Sc$_2$Pt$_3$Si (No. 166) / ML-r2SCAN / bulk modulus −V(∂P/∂V): 187 GPa